Formula  Space group  Method  Onset of direct absorption at 10 per μm [eV]
AuVO4  Cc  ML-r2SCAN+rVV10 shifted to the HSE06 gap  3.5